Surrogate-model predictions

Formula, Space group, Case, Theory, Result
4H-SiC, P63mc, N on C's site next to interstitial Na, surrogate HSE06, E_bind (positive if bound) for N_{C}• + Naᵢ• -> (N_{C}-Naᵢ)•• -0.52 eV
monoclinic HfO2, P21/c, Ag on Hf's site next to interstitial H, ML-estimated HSE06, E_bind (positive if bound) for Ag_{Hf}′′′ + Hᵢ′ -> (Ag_{Hf}-Hᵢ)′′′′ -0.22 eV
ordered Hf₀.₅Zr₀.₅O₂, #7, "(Kᵢ + Na_{Hf}) complex, chemically ordered alloy", ML-predicted HSE06, E_bind (positive if bound) for Na_{Hf}× + Kᵢ• -> (Na_{Hf}-Kᵢ)• 0.61 eV
C, Fd-3m, Sb on C's site next to interstitial Li, surrogate HSE06, E_bind (positive if bound) for Fermi energy at the conduction band edge 3.33 eV
zinc blende gallium arsenide, #216, (Mnᵢ + v_{As}) complex, ML-estimated HSE06, E_bind (positive if bound) for v_{As}′ + Mnᵢ• -> (v_{As}-Mnᵢ)× 1.8 eV
α-Al2O3, R-3c, Ba on Al's site next to P on O's site, ML-HSE06, E_bind (positive if bound) for Ba_{Al}• + P_{O}••••• -> (Ba_{Al}-P_{O})•••••• 3.3 eV
alpha-tin monoxide, #129, (v_{O} + La_{Sn}) complex, ML-estimated HSE06, E_bind (positive if bound) for La_{Sn}′ + v_{O}• -> (La_{Sn}-v_{O})× 0.6 eV
wurtzite gallium nitride, #186, (Hf_{Ga} + Be_{Ga}) complex, surrogate HSE06, E_bind (positive if bound) for Be_{Ga}′ + Hf_{Ga}• -> (Be_{Ga}-Hf_{Ga})× 0.59 eV
zircon (ZrSiO₄), -, (Sr_{Zr} + Sn_{Zr}) complex, ML-estimated HSE06, E_bind (positive if bound) for Sn_{Zr}× + Sr_{Zr}• -> (Sn_{Zr}-Sr_{Zr})• 0.26 eV
IGZO, #10, "(Mnᵢ + Sn_{In}) complex, chemically ordered alloy", ML-predicted HSE06, E_bind (positive if bound) for Sn_{In}• + Mnᵢ•••• -> (Sn_{In}-Mnᵢ)••••• -1.48 eV
baddeleyite (zirconia), -, (Oᵢ + Ga_{Zr}) complex, ML-predicted HSE06, E_bind (positive if bound) for Ga_{Zr}× + Oᵢ•• -> (Ga_{Zr}-Oᵢ)•• 1.11 eV
rutile germanium dioxide, #136, (v_{O} + Li_{Ge}) complex, ML-HSE06, E_bind (positive if bound) for Li_{Ge}× + v_{O}•• -> (Li_{Ge}-v_{O})•• 1.49 eV
hexagonal La2O3, P-3m1, interstitial Cl next to interstitial Na, ML-predicted HSE06, E_bind (positive if bound) for Clᵢ• + Naᵢ• -> (Clᵢ-Naᵢ)•• 0.11 eV
hafnium silicate, #141, (Y_{Hf} + Ta_{Hf}) complex, ML-estimated HSE06, E_bind (positive if bound) for Fermi energy at the conduction band edge -1.16 eV
beta-silicon nitride, #176, (Liᵢ + S_{N}) complex, surrogate HSE06, E_bind (positive if bound) for neutral defects 2.32 eV
zinc-blende SiGe, F-43m, "interstitial Co next to interstitial Co, an ordered alloy", estimated HSE06, E_bind (positive if bound) for Coᵢ× + Coᵢ• -> (Coᵢ-Coᵢ)• 0.26 eV